Neural-network predictions for possibly hypothetical materials:

formula	symmetry	case	functional	remark	result
Zr2Mg5 (11-20) surface	R-3m, no. 166	-	ML-r²SCAN	-	work function 3.93 eV
VIn5	P6/mmm, no. 191	-	ML-PBEsol	-	resistivity at 300 K 49 μΩ cm
GaAlCO	P63mc	O vacancy	ML-r²SCAN with HSE06 band edges	further charges may be stable	transition level above valence band (+1/0) 0.99 eV
CoAl(110)/BaO-ended BaZrO3(001) (cubic perovskite type) stack	-	-	ML-r²SCAN+rVV10 with HSE06 band edges	-	electron barrier 1.88 eV
Sc2MgCu2	I4/mmm, no. 139	-	ML-PBEsol	-	resistivity at 300 K 25.5 μΩ cm
LiZnAgGeSe4	I-4, no. 82	-	ML-r²SCAN+rVV10	without LO-TO splitting	highest zone-center phonon frequency 334 cm⁻¹
Y3Rh5B2	P-62m, no. 189	-	ML-r²SCAN	-	bulk modulus 166 GPa
LiBSe2	I-42d, no. 122	-	ML-r²SCAN, averaged at 300 K, over all directions	-	mean hole mass 0.46 mₑ
bilayer black S	-	-	ML-r²SCAN+rVV10	this method failed a lab check	work of separation 0.266 J/m²
TiGa3/Si(111) stack	-	-	ML-r²SCAN with HSE06 band edges	this method failed a lab check	electron barrier 0.45 eV
Co2BP3O12	P6_3/m, no. 176	-	ML-r²SCANh	without LO-TO splitting	highest zone-center phonon frequency 1358 cm⁻¹
PtAlNbO6	P312, no. 149	Al vacancy (V_Al)	ML-HSE06	further charges may be stable	transition level above valence band (+1/0) 0.50 eV
H3P5O9	Cm, no. 8	-	ML-r²SCAN	-	static dielectric constant 4.55
NaNbO3/PbZr0.25Ti0.75O3 on YGaO3(001)	-	-	an ML model of a dielectric-dependent hybrid + SOC	this method failed a lab check	hole barrier from the first layer into the second -1.35 eV
Sc3MoN4	P2/c, no. 13	-	ML-HSE06	-	formation energy -1.66 eV per atom
Pd3PtAg3	R-3, no. 148	-	ML-r²SCAN	-	predicted band gap 0.00 eV